Rough figures, taken from calculations and perturbed at random

Within approximate HSE06, one W atom in place of a host In atom adjacent to the Ge_In substitutional defect in bixbyite In2O3 (Ia-3) is found to have a reaction energy gain for Ge_In(+1) + W_In(+3) → Ge_In–W_In(+4) of -0.74 eV.
Within approximate HSE06, C at an O site paired with W substituting for Hf in monoclinic HfO2 (remark: C_O–W_Hf can rearrange into a lower defect) is found to have an energy lowering upon pairing, C_O(-2) + W_Hf(0) → C_O–W_Hf(-2) of 0.19 eV.
Within approximate HSE06, the La_Ca-V_F complex in fluorite CaF2 is found to have a pair binding energy (La_Ca(+1) + v_F(-1) → La_Ca–v_F(0)) of 1.34 eV.
Within approximate HSE06, the first-neighbour pair formed by substitutional C on the N site and C at a site normally held by Si in β-Si3N4 is found to have a pair binding energy (C_N(+1) + C_Si(+1) + h⁺ → C_N–C_Si(+3)) of 0.64 eV.
Ga on the Al sublattice and a single Si atom replacing Al side by side in corundum (Al2O3) was studied in approximate HSE06, where its binding energy (attraction positive) for Ga_Al(0) + Si_Al(-1) → Ga_Al–Si_Al(-1) equals 0.65 eV.
Within approximate HSE06, a single O atom replacing N immediately neighbouring C substituting for Ga in wurtzite GaN is found to have a binding energy (positive if they attract) (between neutral defects) of 1.73 eV.
Fluorine substituting for oxygen paired with a hydrogen interstitial in cubic Sc2O3 (Ia-3) was studied in approximate HSE06, where its defect-pair binding energy for F_O(0) + H_i(-1) → F_O–H_i(-1) equals 0.24 eV.
A vacancy left by a missing O atom adjacent to S occupying one O site in wurtzite ZnO was studied in approximate HSE06, where its binding energy (attraction positive) for S_O(0) + v_O(0) → S_O–v_O(0) equals -0.03 eV.
Within approximate HSE06, a complex of N occupying one O site and a single Li interstitial at nearest-neighbour separation in α-quartz SiO2 (remark: the host may rearrange around N_O–Li_i(-2); some electrons of N_O–Li_i(-2) may be the host's own; the host may rearrange around Li_i(-1)) is found to have a binding energy (positive if they attract) (N_O(-1) + Li_i(-1) → N_O–Li_i(-2)) of 0.11 eV.
Within approximate HSE06, the Mg_Ti-N_O pair in anatase (TiO2) is found to have a binding energy (Fermi level at the conduction band's bottom) of -0.44 eV.
Within approximate HSE06, one Sn atom in place of a host Si atom next to Cl at an interstitial site in silicon is found to have a binding energy, neutral complex from neutral partners of -0.39 eV.
Within approximate HSE06, a complex of Ga in place of one Ge atom and P replacing a Ge atom in Ge-I is found to have a binding energy for all-neutral constituents of 1.31 eV.
The first-neighbour pair formed by B on the Al sublattice and C substituting for N in wurtzite AlN was studied in approximate HSE06, where its binding energy with the Fermi level at the conduction band's bottom equals 0.73 eV.
Within approximate HSE06, the nearest-neighbour pair of substitutional B on the Ga site and substitutional Zn on the Ga site in zinc-blende GaAs is found to have a binding energy with the Fermi level at the valence band's top of 0.53 eV.
B on N's site next to interstitial H in bulk hexagonal BN was studied in approximate HSE06, where its equilibrium binding energy at mid-gap equals 2.4 eV.
A complex of an aluminum atom occupying a zirconium site and a V_O vacancy in monoclinic ZrO2 was studied in approximate HSE06, where its binding energy for Al_Zr(-1) + v_O(+2) → Al_Zr–v_O(+1) equals 1.33 eV.
The Mg_Ti-V_Sr complex in tetragonal SrTiO3 was studied in approximate HSE06 (remark: sensitive to the host's soft mode; the perfect host can distort, which the reference lacks; Mg_Ti–v_Sr(-4) may not be converged), where its pair binding energy for a Fermi level at mid-gap equals -0.11 eV.
Within approximate HSE06, a vacancy of Si next to interstitial H in 4H-SiC (remark: v_Si–H_i can rearrange into a lower defect; v_Si can rearrange into a lower defect) is found to have a binding energy of the -1 complex of 4.86 eV.
N on S's site next to a vacancy of S in bulk 2H-MoS2 was studied in approximate HSE06, where its binding energy associated with N_S(-1) + v_S(0) → N_S–v_S(-1) equals 0.28 eV.
The F-on-O substitution as a nearest neighbour of an empty O lattice site in bixbyite Y2O3 was studied in approximate HSE06, where its neutral-state association energy equals -0.18 eV.
Within approximate HSE06, a vacancy on the As site next to a V_B vacancy in zinc-blende BAs (remark: v_As–v_B can rearrange into a lower defect; v_As(0) can rearrange into a lower defect) is found to have a binding energy (positive if they attract) (between neutral defects) of 2.13 eV.
A H atom at an interstitial site beside substitutional Sn on the Ga sublattice in beta-Ga2O3 (C2/m) was studied in approximate HSE06, where its binding energy (positive if they attract) (Sn_Ga(+1) + H_i(+1) → Sn_Ga–H_i(+2)) equals -0.21 eV.
Within approximate HSE06, the 1NN complex of H at an interstitial site with Al at a site normally held by Zn in zinc-blende ZnTe is found to have a binding energy for Al_Zn(+1) + H_i(-1) → Al_Zn–H_i(0) of 1.06 eV.
Within approximate HSE06, Cd substituting for In next to Sn in place of one In atom in cubic InP (F-43m) is found to have a binding energy (positive if they attract) (between neutral defects) of 1.81 eV.
Within approximate HSE06, a vacant O site adjacent to Sr occupying one Hf site in HfZrO4 (Pc) (an ordered alloy) (remark: the host may rearrange around Sr_Hf–v_O(+2); the host may rearrange around Sr_Hf(+2)) is found to have a binding energy for E_F pinned at the host's own trapped hole's level of 0.59 eV.